## monoclinic Sc6Ge2As3Te in C2/m
ML-r2SCAN results
colour CIELAB (L*): 68.9

## orthorhombic LaNi2AsN in Cmcm
ML-r2SCAN results
colour CIELAB (L*): 70.5

## rhombohedral Sc24Pt4S15O5 in R-3m
ML-r2SCAN results
colour CIELAB (L*): 68.6

## orthorhombic BaHfCa3 in Immm
ML-r2SCAN results
colour CIELAB (L*): 80.4